Surrogate-model predictions

Within surrogate r2SCAN+rVV10, R-3m CuFeO2(01-12) on Pnma Ca2Si(001) is found to have a work of separation of 1.41 J/m². Within surrogate r2SCAN+rVV10, antiperovskite Ti3InN(100) grown on hexagonal AuSn(10-10) is found to have a work of separation of 2.42 J/m². the interface between Tl(0001) and Si-terminated 312 MAX-structured Ti3SiC2(0001) was studied in surrogate r2SCAN+rVV10 (remark: this method has passed no lab check, and failed one on pairs that react), where its work of separation equals 1.31 J/m². Within surrogate r2SCAN+rVV10, monoclinic Pt3Si(11-1) grown on cubic NaF(100) (remark: this method failed a lab check: work of separation) is found to have a work of separation of 0.46 J/m². Within surrogate r2SCAN+rVV10, Fm-3m ThGe(100) on I4/mmm Pt2Si(100) is found to have a work of separation of 2.59 J/m². α-Ga(001) grown on CsCl-type PrHg(110) was studied in surrogate r2SCAN+rVV10, where its work of separation equals 1.92 J/m². Within surrogate r2SCAN+rVV10, cubic MgPd(111) grown on cubic Rb2SnCl6(111) (remark: this method failed a lab check: work of separation) is found to have a work of separation of 1.26 J/m². R3m CsGeI3(11-20) on Pnma BaI2(101) was studied in surrogate r2SCAN+rVV10, where its work of separation equals 0.26 J/m². Within surrogate r2SCAN+rVV10, Cmmm Ta5B6(010) on Fm-3m GeTe(100) (remark: this method failed a lab check: work of separation) is found to have a work of separation of 1.74 J/m². Pbam Ru5Si3(110) on P-6m2 WC(10-11) was studied in surrogate r2SCAN+rVV10, where its work of separation equals 5.07 J/m². monoclinic Ga4GeO8(20-1) grown on hexagonal BaAgP(0001) was studied in surrogate r2SCAN+rVV10, where its work of separation equals 1.02 J/m². Within surrogate r2SCAN+rVV10, zinc-blende AlSb(110) grown on cubic PbS(110) is found to have a work of separation of 1.15 J/m². Within surrogate r2SCAN+rVV10, monoclinic YTaO4(001) grown on cubic Cs2PbCl6(100) is found to have a work of separation of 0.37 J/m². Within surrogate r2SCAN+rVV10, hexagonal Hf2S(0001) grown on orthorhombic Ca3SiO(110) (remark: this method failed a lab check: work of separation) is found to have a work of separation of 1.83 J/m². tetragonal MoO2(001) grown on hexagonal NbSe2(0001) was studied in surrogate r2SCAN+rVV10, where its work of separation equals 1.08 J/m². Within surrogate r2SCAN+rVV10, P63mc CdS(11-20) on Ama2 Sr2SnS4(100) is found to have a work of separation of 0.5 J/m².